Machine-learning estimates, not calculations

P-6m2 ZrTe(11-20) on R-3m TlErS2(0001); surrogate r2SCAN+rVV10 (remark: this method failed a lab check: work of separation); interface separation energy: 0.8 J m⁻²
Li(110) [Im-3m] on a LaPt2(100) [Fd-3m] substrate; surrogate r2SCAN+rVV10; interface separation energy: 2.1 J m⁻²